ML estimates for possibly hypothetical materials:

Q: What does ML-DFT-r2SCAN give for the neutral selenium vacancy (V_Se) in Hf3Ge2Se6O4 (P-3, No. 147) (Se-rich conditions)?
A: The formation energy is 1.5 eV.

Q: What does an ML model of the study of adsorption in HSE06 (starting from r²SCAN's structures) give for the (121) surface of Mn2IrO6 (Pbcn, No. 60)?
A: The adsorption energy of H by HSE06 is -1.9 eV.

Q: What does ML-DFT-r2SCAN give for the (111) surface of VMnFeSi (F-43m, No. 216)?
A: The ionization energy is 4.1 eV.

Task: estimate the ML-DFT-r2SCAN result for Rh2RuO6 (P42/mnm, No. 136).
Answer: formation energy -1.1 eV per atom

Q: What does ML-DFT-r2SCAN give for a-Mg0.62Si0.3Ti0.08O1.38 (remark: a learned potential made the glass)?
A: The formation energy is -2.9 eV/atom.

Q: What does ML-r²SCAN+D4 give for the (210) surface of CsPbIBr2 (Pnma, No. 62)?
A: The ionization energy is 6.0 eV.

Q: What does ML-DFT-HSE06 give for the (101) surface of NaFeS2 (P-4m2, No. 115) (from the bulk band edges)?
A: The ionization energy is 6.2 eV.

Task: estimate the ML-DFT-r2SCAN result for the (110) surface of Lu12Zr10TiSiO42 (Cm, No. 8).
Answer: surface energy 1.3 J/m²

Q: What does ML-DD-RSH-CAM with spin-orbit coupling give for Cu2GeO5 (Pnma, No. 62)?
A: The predicted band gap is 2.8 eV.

Q: What does ML-r²SCAN with HSE06 band edges give for the calcium vacancy (V_Ca) in Ca2Te15Pb4O37 (Pbam, No. 55) (at the allowed chemical potentials that minimize its formation energy) (remark: further charges may be stable)?
A: The formation energy with Fermi level in mid gap is 0.3 eV.

Task: estimate the ML-DFT-r2SCAN result for Ti3CuIn2 (P4/mmm, No. 123).
Answer: predicted band gap 0.0 eV

Q: What does ML-r²SCAN+rVV10 give for the KTaO3(110)–Sr(111) interface (remark: this method failed a lab check)?
A: The work of separation is 1.5 J/m².

Task: estimate the ML-r²SCAN with hybrid band edges result for the GaN–amorphous Si0.7Hf0.3O1.71N0.19 interface (remark: a learned potential made the glass; this method failed a lab check).
Answer: electron barrier 3.2 eV

Q: What does ML-HSE06 + SOC give for the interface of InP0.375As0.625 with In0.375Al0.625As0.6875Sb0.3125 (substrate: InP(001)) (remark: this method failed a lab check)?
A: The electron barrier from the first layer into the second is 0.8 eV.

Task: estimate the ML model of a learned potential result for a-Se0.66Sc0.23S0.11.
Answer: density 4.0 g/cm³

Task: estimate the ML-DFT-r2SCAN result for GaC2P (R3m, No. 160).
Answer: shear modulus 165 GPa